| Crystal | Method | ρ [g/cc] |
|---|---|---|
| non-crystalline Ga0.16Si0.18Sb0.2Se0.3S0.16 | an ML model of a learned potential | 4.07 |
| non-crystalline silicon tantalum aluminum oxynitride (Ta/(Si+Ta+Al) = 0.36, Al/(Si+Ta+Al) = 0.15, N/(N+O) = 0.34) | an ML model of a learned potential | 4.76 |
| amorphous Ga4Si9Te48Se39 | an ML model of a learned potential | 4.75 |
| amorphous La40As34Ta26 oxide | an ML model of a learned potential | 5.80 |
| amorphous Ge10Te90 | an ML model of a learned potential | 5.63 |
| non-crystalline magnesium silicon oxynitride (Si/(Mg+Si) = 0.32, N/(N+O) = 0.22) | an ML model of a learned potential | 2.85 |
| non-crystalline Ge0.21As0.46Se0.14S0.19 | an ML model of a learned potential | 4.09 |
| non-crystalline Ge0.09As0.08Sb0.1Se0.73 | an ML model of a learned potential | 4.39 |
| non-crystalline Si0.86Mg0.14O1.86 | an ML model of a learned potential | 2.26 |
| non-crystalline silicon scandium oxynitride (Sc/(Si+Sc) = 0.12, N/(N+O) = 0.19) | an ML model of a learned potential | 2.54 |
| amorphous As59Y41 oxynitride with 33% N | an ML model of a learned potential | 4.74 |
| amorphous Si64Sc20Sr16 oxynitride with 6% N | an ML model of a learned potential | 2.96 |
| non-crystalline aluminum magnesium oxynitride (Mg/(Al+Mg) = 0.36, N/(N+O) = 0.28) | an ML model of a learned potential | 2.89 |
| amorphous S74Ti26 oxide | an ML model of a learned potential | 3.17 |
| non-crystalline Ga0.16As0.28Te0.23Se0.33 | an ML model of a learned potential | 4.83 |
| non-crystalline Ti0.55Si0.45O2 | an ML model of a learned potential | 3.07 |
| non-crystalline gallium magnesium strontium oxynitride (Mg/(Ga+Mg+Sr) = 0.32, Sr/(Ga+Mg+Sr) = 0.13, N/(N+O) = 0.18) | an ML model of a learned potential | 3.94 |
| non-crystalline silicon magnesium oxynitride (Mg/(Si+Mg) = 0.45, N/(N+O) = 0.12) | an ML model of a learned potential | 2.66 |
| amorphous As51S49 | an ML model of a learned potential | 3.25 |
| amorphous Ge37Sb12S51 | an ML model of a learned potential | 3.70 |
| non-crystalline silicon titanium oxynitride (Ti/(Si+Ti) = 0.4, N/(N+O) = 0.32) | an ML model of a learned potential | 3.16 |
| amorphous S60Sc21Mg19 oxide | an ML model of a learned potential | 3.00 |
| non-crystalline tellurium oxynitride (N/(N+O) = 0.4) | an ML model of a learned potential | 4.69 |
| non-crystalline Si0.48Al0.4Zr0.12O1.8 | an ML model of a learned potential | 2.76 |